Estimates, from a fitted model

Columns: ML-estimated band gap [eV]; ML-estimated coefficient of thermal conductivity [W/(m K)]; ML-estimated formation enthalpy [eV/atom]; ML-estimated bulk modulus B [GPa]
K3Rb4InCl10 = 5.47, 0.67, -2.10, 14.2
CeCr0.5B0.5S3 (Pna2_1, orthorhombic) = 1.53, 1.15, -1.60, 67
BeN2Sn = 2.64, 24.9, -0.50, 174
Sn0.9025Ge0.0475In0.04Ga0.04Te = 0.35, 0.98, -0.30, 35.4
Na2Zn0.8Cd0.2GeS4 = 3.07, 1.34, -1.00, 36.0
K8O6Si = 3.52, 1.34, -1.92, 38.2
CuH6O6Si = 3.82, 2.82, -1.47, 47.1
Si2Zn = 0.86, 15.6, 0.00, 80
Eu2S5Sb2 = 1.29, 0.98, -1.26, 41.3
Ba2Ga0.8La1.2O5 = 4.83, 1.43, -3.11, 99
BiLuO8P2 = 4.41, 2.24, -2.63, 93
Pr3Si2IO8 = 4.85, 1.92, -3.39, 103
P1.98Se0.02Pd = 0.64, 12.6, -0.48, 127
Br3EuK = 3.02, 0.84, -2.25, 18.8
C2Na2O6Sr (Pca2_1, orthorhombic) = 5.98, 1.36, -2.20, 48.0
CdZnGe2As4 = 0.86, 4.74, -0.17, 69
Ge3K2Li2O12Ti2 = 4.02, 2.32, -2.47, 66
Lu2S4Zn = 2.75, 3.17, -1.91, 77
Cl2CrKTe = 1.34, 1.19, -1.37, 25.9
CsZn4Ga5Se12 = 2.51, 1.53, -0.87, 36.0
Co2GeO2 = 1.49, 6.0, -1.04, 132
Br9Cs3Ru2 = 1.42, 0.57, -1.21, 12.3
Ho2TiCoO6 = 2.00, 2.16, -3.22, 174
Br2MgO6 (Pa-3, cubic) = 5.51, 2.38, -0.61, 24.8